Estimates for ideal, clean interfaces

Pnma PtSi(100) on P-3m1 ThCu2P2(10-11) by estimated r²SCAN+rVV10 (remark: this method failed a lab check: work of separation) => work of separation 1.92 J/m2
C2/m TaSb2 (10-1)/Fm-3m LaN (100) junction by estimated r²SCAN+rVV10 (remark: this method failed a lab check: work of separation) => work of separation 0.99 J/m2